Neural-network predictions for possibly hypothetical materials

[ML-r2SCAN meta-GGA] amorphous SiO2/HfO2 with an oxide layer of 50% Al and 50% Na (remark: a learned potential made the glass; this method failed a lab check; the HfO2 is largely crystalline): Vth shift = -0.85 V
[ML-r2SCAN with hybrid band edges] 1L-MoTe2–a-Sn0.9Hf0.1O2 interface (remark: a learned potential made the glass; this method failed a lab check): conduction band offset of Sn0.9Hf0.1O2 with respect to MoTe2 = -1.4 eV
[ML-r2SCAN+D3] amorphous Ge19Si11Te70 (remark: a learned potential made the glass): estimated band gap Eg excluding band-tail states = 1.0 eV
[ML-HSE06 hybrid DFT] TcTi2Zr4ThSe16 (space group C2/m, monoclinic): estimated band gap = 0.8 eV